Estimates for ideal, clean interfaces

compound, functional, remark, result
cubic ZrRh3(110)/cubic Mo3Ga(110) stack, surrogate r²SCAN+rVV10, -, interface separation energy 5.6 J m-2
Fm-3m Ni(100) on Pnma NiGe(011), surrogate r²SCAN+rVV10, -, interface separation energy 3.2 J m-2
wolframite-type ZnWO4(010) covered by Ag(001), surrogate r²SCAN+rVV10, this method failed a lab check: a work of adhesion's change between two substrates, work of interfacial separation per unit area 0.7 J m-2
tetragonal TiAl(001)/hexagonal Ru7B3(10-10) stack, surrogate r²SCAN+rVV10, -, interface separation energy 5.8 J m-2
orthorhombic Pt2Ge3(100)/orthorhombic MoGe2(001) stack, surrogate r²SCAN+rVV10, -, interface separation energy 3.6 J m-2
monoclinic BiVO4(010)/tetragonal Cu2ZnGeS4(001) stack, surrogate r²SCAN+rVV10, -, interface separation energy 0.8 J m-2
In2O3(11−20) (corundum type) covered by Mo(110), surrogate r²SCAN+rVV10, this method failed a lab check: a work of adhesion's change between two substrates, work of interfacial separation per unit area 3.1 J m-2
orthorhombic FeAl6(001)/Cu3Au-type VIr3(110) stack, surrogate r²SCAN+rVV10, -, interface separation energy 5.6 J m-2
Pca21 CoAsS(010) on Fm-3m LiH(100), surrogate r²SCAN+rVV10, -, interface separation energy 0.5 J m-2
tetragonal PdHg(111)/A15 Cr3Si(100) stack, surrogate r²SCAN+rVV10, -, interface separation energy 3.2 J m-2
cubic Sc3InN(110)/face-centered cubic Pt(111) stack, surrogate r²SCAN+rVV10, -, interface separation energy 4.1 J m-2
anti-ThCr2Si2-type La2BiO2(101)/trigonal SiTe2(10-10) stack, surrogate r²SCAN+rVV10, -, interface separation energy 1.5 J m-2